Q: What does ML-HSE06+SOC give for ZnS0.1875Se0.8125/Al0.25Ga0.75As0.5625Sb0.4375 on GaAs(001) (remark: this method failed a lab check)?
A: The electron barrier from the first layer into the second is 0.21 eV.

Task: estimate the ML-HSE06+SOC result for the junction between In0.25Al0.75As and InAs0.125P0.875 on GaAs(001) (remark: this method failed a lab check).
Answer: electron barrier from the first layer into the second -0.44 eV

Q: What does ML-HSE06+SOC give for the junction between In0.375Al0.625As and In0.5Al0.5As0.6875Sb0.3125 on In0.375Al0.625As(001) (remark: this method failed a lab check)?
A: The electron barrier from the first layer into the second is -0.07 eV.

Task: estimate the ML-HSE06+SOC result for the junction between Al0.6875Ga0.3125Sb and In0.375Ga0.625As0.5Sb0.5 on InP(001) (remark: this method failed a lab check).
Answer: electron barrier from the first layer into the second -0.58 eV

Q: What does ML-HSE06+SOC give for the junction between Al0.875Ga0.125As0.0625Sb0.9375 and InAs0.3125P0.6875 on InP(001) (remark: this method failed a lab check)?
A: The electron barrier from the first layer into the second is -0.74 eV.

Task: estimate the ML-HSE06+SOC result for the junction between In0.25Ga0.75As0.0625P0.9375 and Al0.375Ga0.625As on In0.9375Ga0.0625P(001) (remark: this method failed a lab check).
Answer: electron barrier from the first layer into the second 0.05 eV

Q: What does ML-HSE06+SOC give for the junction between AlAs0.5Sb0.5 and Zn0.125Mg0.875Se on InP(110) (remark: this method failed a lab check)?
A: The electron barrier from the first layer into the second is -0.18 eV.

Task: estimate the ML-HSE06+SOC result for the junction between In0.375Ga0.625As0.75P0.25 and Ge0.875Sn0.125 on Hg0.25Mg0.75S(110) (remark: this method failed a lab check).
Answer: electron barrier from the first layer into the second -0.02 eV

Task: estimate the ML-HSE06+SOC result for InP/In0.1875Al0.25Ga0.5625As on In0.875Al0.125P(001) (remark: this method failed a lab check).
Answer: electron barrier from the first layer into the second 0.10 eV

Q: What does ML-HSE06+SOC give for the junction between Hg0.6875Cd0.3125Te and Hg0.3125Mg0.6875Te on CdTe(001) (remark: this method failed a lab check)?
A: The electron barrier from the first layer into the second is 0.95 eV.

Q: What does ML-HSE06+SOC give for the junction between In0.3125Ga0.6875As0.75Sb0.25 and In0.75Ga0.25P on InP(001) (remark: this method failed a lab check)?
A: The electron barrier from the first layer into the second is 0.23 eV.

Q: What does ML-HSE06+SOC give for the junction between In0.5Al0.5P and Al0.875Ga0.125As0.8125P0.1875 on GaP(001) (remark: this method failed a lab check)?
A: The electron barrier from the first layer into the second is -0.01 eV.

Task: estimate the ML-HSE06+SOC result for the junction between In0.3125Ga0.6875As0.125Sb0.875 and InAs on GaSb(001) (remark: this method failed a lab check).
Answer: electron barrier from the first layer into the second -0.64 eV

Q: What does ML-HSE06+SOC give for the junction between In0.0625Ga0.9375As0.0625Sb0.9375 and InAs on InP(001) (remark: this method failed a lab check)?
A: The electron barrier from the first layer into the second is -0.94 eV.

Q: What does ML-HSE06+SOC give for the junction between In0.875Al0.125P0.625Sb0.375 and GaP0.125Sb0.875 on InP(110) (remark: this method failed a lab check)?
A: The electron barrier from the first layer into the second is 0.26 eV.

Q: What does ML-HSE06+SOC give for the junction between In0.5625Ga0.4375As and ZnS0.375Te0.625 on InAs0.8125P0.1875(001) (remark: this method failed a lab check)?
A: The electron barrier from the first layer into the second is 0.97 eV.